Machine-learning estimates for materials that may not exist:

With ML-DFT-r2SCAN, we obtain for LaSn<sub>3</sub> deposited on AlP(001) an interfacial energy per unit area (γ<sub>int</sub>) of 0.39 J/m2.
Calculations on HfSi deposited on CdZnTe<sub>2</sub>(110) with ML-DFT-r2SCAN yield an interfacial energy per unit area (γ<sub>int</sub>) of 1.03 J/m2.
Calculations on Fe<sub>3</sub>Si deposited on AlSb(001) with ML-DFT-r2SCAN yield an interfacial energy per unit area (γ<sub>int</sub>) of 2.09 J/m2.
Calculations on Fe<sub>3</sub>Si deposited on SiGe(001) with ML-DFT-r2SCAN yield an interfacial energy per unit area (γ<sub>int</sub>) of 2.19 J/m2.
Calculations on YGa<sub>2</sub> deposited on InP(001) with ML-DFT-r2SCAN yield an interfacial energy per unit area (γ<sub>int</sub>) of -0.15 J/m2.
Calculations on Ta deposited on 4H-SiC(000-1) with ML-DFT-r2SCAN yield an interfacial energy per unit area (γ<sub>int</sub>) of 0.96 J/m2.
With ML-DFT-r2SCAN, we obtain for YNi on Si(110) an interfacial energy per unit area (γ<sub>int</sub>) of -0.91 J/m2.
Calculations on TiGa3 on ZnO(000-1) with ML-DFT-r2SCAN yield an interfacial energy per unit area (γ<sub>int</sub>) of -1.17 J/m2.
Calculations on TiPt3 on AlSb(001) with ML-DFT-r2SCAN yield an interfacial energy per unit area (γ<sub>int</sub>) of -0.08 J/m2.
With ML-DFT-r2SCAN, we obtain for NbN deposited on BAs(001) an interfacial energy per unit area (γ<sub>int</sub>) of 0.22 J/m2.
With ML-DFT-r2SCAN, we obtain for ScNi<sub>2</sub>Ga deposited on InGaAs<sub>2</sub>(001) an interfacial energy per unit area (γ<sub>int</sub>) of 0.08 J/m2.
With ML-DFT-r2SCAN, we obtain for Ir<sub>2</sub>P deposited on SiGe(110) an interfacial energy per unit area (γ<sub>int</sub>) of 0.19 J/m2.